All values below are estimates from a machine-learned model of what the named method would give, not calculations or measurements. Some random noise has been added.

The entry for the Sn(100)/B-ended aluminium diboride-type ScB2(0001) boundary decorated with F at 1/2 monolayer coverage (remark: not checked against measurements) records the ML-estimated r2SCAN relaxed work of separation (impurity left on the energetically preferred surface) as 0.9 J/m².
With ML-estimated r2SCAN, the relaxed work of separation for an overlayer of K(110) on Sc-ended aluminium diboride-type ScB2(0001) with H at 0.50 monolayer coverage at the buried interface (remark: not checked against measurements) is 0.66 J/m².
The impurity-modified work of separation for the Sn(100)/PdCoO2(01-12) (delafossite structure) interface after the addition of F at a coverage of 2/3 ML (remark: not checked against measurements), according to ML-estimated r2SCAN, is 0.9 J/m2.
With ML-estimated r2SCAN+rVV10, the work of adhesion (energy per area to part the interface into relaxed surfaces, leaving the impurity where the energy is lower) for Ga(010) on SiC(11-20) (4H structure) with S at 10.3 atoms per nm² trapped beneath the film (remark: this method failed its lab check) is 1.4 J/m².
Entry for a film of Cd(0001) on litharge-type SnO(001) with F at 0.60 monolayer coverage at the interface (remark: this method failed a lab check: a work of adhesion's change between two substrates): ML-estimated r2SCAN+rVV10 separation energy per unit area (after relaxation, impurity kept on the side that minimizes the energy) = 0.5 J/m².
We report the ML-estimated r2SCAN+rVV10 film-substrate work of separation (including relaxation, with the impurity remaining on the surface where it is more stable) for Ir(111) deposited over 9.2 S atoms per square nanometre on spinel-type ZnAl2O4(001) (remark: this method failed a lab check: a work of adhesion's change between two substrates) as 0.5 J/m2.
In the ML-estimated r2SCAN+rVV10 description of a layer of TiN(001) on a substrate of Al2O3(0001) (corundum structure) with H at 4.1 atoms per nm² sandwiched between them (remark: this method failed a lab check: a work of adhesion's change between two substrates), the relaxed separation energy per unit area is about 0.5 J/m².
In ML-estimated r2SCAN+rVV10, the work of separation (relaxed separated slabs minus the joined interface, per unit area, with the impurity on its preferred side) associated with the CuPd(110)/PbF2(111) (fluorite structure) boundary decorated with N at a dose of 5.8e14 cm^-2 (remark: this method failed a lab check: a work of adhesion's change between two substrates) is 0.6 J/m².
For the relaxed work of separation of rock salt-type MgO(110) covered first with S at 9.2 atoms per nm² and then with Re(0001) (remark: not checked against measurements), ML-estimated r2SCAN yields 0.46 J/m2.
Within ML-estimated r2SCAN+rVV10, the film-substrate work of separation (including relaxation, with the impurity remaining on the surface where it is more stable) for the Sn(100)-on-δ-MoN-type MoN(0001) interface carrying Al at 0.67 monolayer coverage (remark: this method has passed no lab check, and failed one on pairs that react) comes to 1.6 J/m2.
The work of adhesion (energy per area to part the interface into relaxed surfaces, leaving the impurity where the energy is lower) obtained with ML-estimated r2SCAN for Al(111) on N-ended Ti3AlN(001) (antiperovskite structure) with 2.4e14 Cl atoms per square centimetre between them (remark: not checked against measurements) is 0.78 J/m².
